Throughout this document, values are a machine-learned model's estimates of what the named functional would produce, not calculations or measurements. Some random noise has been added.

If you need the defect-defect binding energy for the first-neighbour pair formed by one Ta atom in place of a host Si atom and Sb at a site normally held by Hf in hafnon, HfSiO4 (remark: all defects neutral), ML-HSE06 gives 1.03 eV.
With ML-r2SCAN, the relaxed work of separation for a film of Re(0001) on wurtzite-type AlN(11-20) with 6.2 atoms/nm² of Cl at the interface (remark: not checked against measurements) is 0.1 J/m².
What does ML-r2SCAN+rVV10 give for the relaxed adhesion energy (work per area to split the interface, minimized over which surface keeps the impurity) of Mg-ended cubic perovskite-type KMgF3(001) coated with Ni(001), with 1.1e15 P atoms per square centimetre at the boundary (remark: this method failed a lab check: a work of adhesion's change between two substrates)? 0.46 J/m².
Here the film-substrate work of separation (including relaxation, with the impurity remaining on the surface where it is more stable) for the W(110)-on-rock salt-type ZrC(001) interface carrying S impurities at 1.2e15 cm⁻² (remark: not checked against measurements) is given by ML-r2SCAN as about 0.9 J/m2.
If ML-r2SCAN is used for the Pd2Ge/SiGe(001) heterointerface hosting the Nb_i defect (remark: an idealized interface), the resulting interface segregation energy (lowest-energy interface site minus semiconductor bulk site) is -1.6 eV.
Our ML-HSE06 estimate of the pair stabilization energy (energy saved by combining two neutral defects into a neutral complex) for the Ta_Cd substitutional defect next to interstitial vanadium in CdTe is about 1.7 eV.
For an interface holding 7.0 atoms/nm² of C between Os(0001) and rutile-type GeO2(110) (remark: not checked against measurements), the relaxed interfacial work of separation expected from ML-r2SCAN is 1.0 J/m².
Here the neutral binding energy (referenced to the two isolated neutral defects, positive if pairing is favoured) for a pair of adjacent defects in Si (Fd-3m) comprising the Ta_Si substitutional defect and the W interstitial is given by ML-HSE06 as about 1.7 eV.
ML-r2SCAN+rVV10 puts the relaxed separation energy per unit area for Rh(111) bonded to Ta-ended TaN(0001) (tungsten carbide structure) with B at 0.11 monolayer coverage in between (remark: this method has passed no lab check, and failed one on pairs that react) at about 6.1 J/m².
For the defect in Si made by adding an extra Co atom between lattice sites to a vacant site bordered by four Bi in substitutional positions (remark: all defects neutral), ML-HSE06 gives the interstitial-to-cluster binding energy as 0.6 eV.
In this work, the relaxed separation work for a layer of Al(111) on a substrate of rock salt-type LiF(001) with a sheet density of 1.3e15 C atoms per cm² sandwiched between them (remark: this method failed a lab check: a work of adhesion's change between two substrates) at the ML-r2SCAN+rVV10 level is 0.3 J/m2.
According to ML-r2SCAN+rVV10, the relaxed work of separation (cost per unit area of detaching the film, with the impurity on the more favourable face) for VB(111) (CrB structure) covered first with Mg at 1/3 monolayer coverage and then with Os(0001) (remark: this method has passed no lab check, and failed one on pairs that react) equals 2.4 J/m2.
